# Output of a DFT surrogate (not calculations)

Within ML-r²SCAN+rVV10, orthorhombic Na4USe3S2 (No. 62) is found to have an incompressibility of 30 GPa.
LiTl2AgHg2Br12 (P312) was studied in ML-r²SCAN+rVV10, where its conduction-band effective mass equals 0.3 m_0.
the Pt3Sn (111)/Ti-terminated PbTiO3 (100) (tetragonal perovskite type) interface was studied in ML-r²SCAN+rVV10 (remark: this method failed a lab check), where its ideal work of separation equals 1.1 J m⁻².
monoclinic ZrAs2O7 (No. 4) was studied in ML-r²SCAN, without spin-orbit coupling, over all directions, where its conduction-band effective mass equals 0.8 m_0.